Sr$_{2}$Ce$_{2}$F$_{7}$ (Amm2, No. 38)
functional: ML-r2SCAN
formation energy: -3.86 eV/atom

Zr$_{4}$Fe$_{7}$Si (R-3m, No. 166)
functional: ML-r2SCAN
mean linear thermal expansion at 300 K: 8.3 ppm/K

a-Si–K–O–N (30.2 at.% Si, 10.1 at.% K, 48.4 at.% O and 11.4 at.% N)
functional: ML-r2SCAN+rVV10
remark: a learned potential made the glass
density: 2.41 g/cm³

AgCu$_{2}$PSe$_{4}$ (I-42m, No. 121)
functional: ML-r2SCAN
remark: without LO-TO splitting
highest zone-center phonon: 364 cm-1